Q: What does ML-r²SCAN+rVV10 shifted to the HSE06 gap give for the cesium niobium oxide Cs5NbO6 [I-42d]?
A: The onset of direct absorption at 1 per μm is 4.30 eV.

Q: What does ML-r²SCAN shifted to the HSE06 gap give for Eu2H2IBr [C2]?
A: The onset of direct absorption at 1 per μm is 2.57 eV.

Task: estimate the ML-r²SCAN+U shifted to the HSE06 gap result for Na5Mo2F13 [C2/m].
Answer: onset of direct absorption at 1 per μm 4.92 eV

Q: What does ML-r²SCAN+rVV10 shifted to the HSE06 gap give for C6H13PO4 [P2/c]?
A: The onset of direct absorption at 1 per μm is 7.47 eV.

Q: What does ML-r²SCAN shifted to the HSE06 gap give for K3Tl(SO4)2 [P-3m1]?
A: The onset of direct absorption at 1 per μm is 5.72 eV.

Q: What does ML-r²SCAN+rVV10 shifted to the HSE06 gap give for the strontium barium antimonide Sr2BaSb2 [P-3m1]?
A: The onset of direct absorption at 1 per μm is 1.85 eV.

Q: What does ML-r²SCAN+rVV10 shifted to the HSE06 gap give for Ba3Ca3As2P4 [P21/m]?
A: The onset of direct absorption at 1 per μm is 1.49 eV.

Task: estimate the ML-r²SCAN+rVV10 shifted to the HSE06 gap result for KHBrCl [Cm].
Answer: onset of direct absorption at 1 per μm 6.07 eV

Q: What does ML-r²SCAN+rVV10 shifted to the HSE06 gap give for Cs2CeI4Cl2 [Fmmm]?
A: The onset of direct absorption at 1 per μm is 2.02 eV.

Task: estimate the ML-r²SCAN shifted to the HSE06 gap result for KCuAg4Ge3S9 [P-1].
Answer: onset of direct absorption at 1 per μm 2.35 eV

Task: estimate the ML-r²SCAN+rVV10 shifted to the HSE06 gap result for HfF4 [P4/nnc].
Answer: onset of direct absorption at 1 per μm 8.99 eV

Q: What does ML-r²SCAN+rVV10 shifted to the HSE06 gap give for Sr2IBr3 [C2/c]?
A: The onset of direct absorption at 1 per μm is 5.48 eV.

Q: What does ML-r²SCAN+rVV10 shifted to the HSE06 gap give for CsK3NaTlI6 [P-1]?
A: The onset of direct absorption at 1 per μm is 4.48 eV.

Q: What does ML-r²SCAN+rVV10 shifted to the HSE06 gap give for C3H7N2NaO5 [P212121]?
A: The onset of direct absorption at 1 per μm is 5.41 eV.

Q: What does ML-r²SCAN+rVV10 shifted to the HSE06 gap give for Sr6P3N [R-3]?
A: The onset of direct absorption at 1 per μm is 1.96 eV.

Q: What does ML-r²SCAN+rVV10 shifted to the HSE06 gap give for K8Al3InAg4F24 [Pnma]?
A: The onset of direct absorption at 1 per μm is 5.59 eV.